Surrogate-model predictions

estimated hybrid DFT (HSE06) predicts that a complex of Re substituting for W and a Fe interstitial defect (Re_{W}–Fe_{i}) in 2H-tungsten disulfide has an association energy (positive means attraction) for Re_{W}⁰ + Fe_{i}⁰ ⇌ (Re_{W}–Fe_{i})⁰ of 0.44 eV.